| formula | symmetry | method | elastic tensor component C66 [GPa] |
|---|---|---|---|
| InZn2Eu3 | P4/mmm | ML-r2SCAN meta-GGA | 35 |
| Sn3Zn8Ti4Zr4Mg3 | Immm | ML-r2SCAN meta-GGA | 75 |
| ZnSi6Cu5 | Cmmm | ML-r2SCAN meta-GGA | 29 |
| Sm2GdCr6O12 | Cm | ML-r²SCAN+U | 86 |
| NiCuSm2Sb4 | Ama2 | ML-r2SCAN meta-GGA | 47 |
| Ni2ZrLa | Pnna | ML-r2SCAN meta-GGA | 28 |
| Y2Mo3O12 | P-421m | ML-r2SCAN meta-GGA | 36 |
| Mn11Sb16Pd12 | C2/m | ML-r2SCAN meta-GGA | 34 |
| CsYSeO3I2 | P-42m | ML-r²SCAN+rVV10 | 20 |
| Se9F10GdN3O9 | P-1 | ML-r²SCAN+rVV10 | 13 |
| WTa7Si16 | P222 | ML-r2SCAN meta-GGA | 171 |
| Mg4La | Cmcm | ML-r2SCAN meta-GGA | 27 |
| La2Zr | C2/m | ML-r2SCAN meta-GGA | 21 |
| CuAgY2O2Te2 | P-4m2 | ML-r2SCAN meta-GGA | 39 |
| Sc2WC2 | C2/c | ML-r2SCAN meta-GGA | 108 |
| ordered Ni3Ga0.5In0.5 | P4/mmm | ML-r2SCAN meta-GGA | 114 |